Surrogate-model predictions

formula  case  method  remark  E_C − ε(+4/+2) [eV]
bixbyite In2O3  C at an O site next to a Be interstitial  ML-HSE06  shallow levels aren't counted  0.72